Estimates, from a fitted model

# ML-estimated shear modulus [GPa]; ML-estimated bulk modulus B [gigapascals]; ML-estimated volume per atom [Å³ per atom]; ML-estimated Debye temperature Θ_D [K]; ML-estimated formation enthalpy [eV/at.]
La₂Y₃Ge₂I₅, 15.5 27.8 34.3 180 -1.40
Al₆As, 36.2 75 18.42 410 -0.10
Mg₆Sn₅, 21.5 40.3 25.3 260 -0.20
Cs3W15Se17, 18.8 33.5 24.1 160 -0.59
Pd₆As, 38.1 169 14.91 240 -0.23
Hf2AgS, 55 134 18.58 250 -0.84
rhombohedral LaHf₃F₁₅ (space group R3m, rhombohedral), 32.4 65 14.02 320 -4.10
La3Fe5N12, 52 118 12.90 410 -0.51
MgIn₂SiAs₄, 29.5 65 25.4 280 -0.34
Co1.5Al1.5O4, 88 192 9.57 630 -2.50
K₂ReI₂Cl₄N, 7.2 14.3 29.6 140 -1.07
ZnSb₂STe₇, 14.8 31.9 30.8 170 -0.19
Rb₀.₂₈Co₀.₇₂O, 34.6 78 13.93 340 -1.41
LuCoS3, 42.5 79 18.31 300 -1.34
cerium monocarbide (CeC), 40.4 88 18.91 290 -0.47
Hf₃Nb₂, 25.6 114 20.6 160 -0.07